Estimates, from a fitted model

ML-estimated thermal conductivity [W/(m K)]
Sc0.05Yb1.95Si2O7 | 4.7
NaPrS2 | 2.5
Pb0.99Cd0.01S | 2.1
Ag0.6Ge0.4 | 27
Er2S2.8O0.2 | 1.9
Sc0.94Yb0.06BO3 | 15
NH4H2VO4 | 1.6
Sc2NiO4 | 6.5
Sb1.9Dy0.1S3 | 1.0
monoclinic KRe3Se4Br2 (P2_1/c) | 1.2
K4Pd3PbBr6Cl6 | 0.55
Gd6Ge3AuBr9 | 0.70
Li2HfSO6 | 2.8
Cd0.92Be0.08Te | 2.1
cubic Cd0.89Mn0.11Te (F-43m) | 1.9
Mn2Nb3InP13 | 4.7
thallium dilead pentabromide (TlPb2Br5) | 0.36
SrZn(CO3)2 | 2.3
Fe5O12Yb3 | 5.2
Ge3NiAs4 | 7.6
hexagonal Na3Ba3AlSb4 (P6_3mc) | 0.9
KBiTe2 | 0.78
SrInSb2S4I3 | 0.51
NaGd(WO4)2 | 2.9